Rough figures, taken from calculations and perturbed at random.

The migration barrier (in all three dimensions) that approximate DFT (r2SCAN) assigns to interstitial B (Bᵢ) diffusion in AlAs (F4̄3m, zinc-blende, q = -1) is 0.99 eV.
Density functional theory with approximate r2SCAN+rVV10 with HSE06 band edges puts the hole barrier from the lower sheet into the upper for 1L-calcium hydroxide/1L-Bi₂Te₂S (remark: this method failed a lab check: barrier for holes) at 0.73 eV.
Turning to the C-doped Rh Σ9(221) grain boundary (interstitial site 1), the approximate DFT (r2SCAN) segregation energy per defect amounts to about -0.09 eV.
Within the approximate hybrid DFT (HSE06) approximation, the metastable transition level below conduction band (-1/-2) for the Ba-Mg pair (BaHf–MgHf) in monoclinic HfO₂ (P2₁/c) (remark: the host may rearrange around Ba_Hf–Mg_Hf(-2)) takes the value about 4.73 eV.
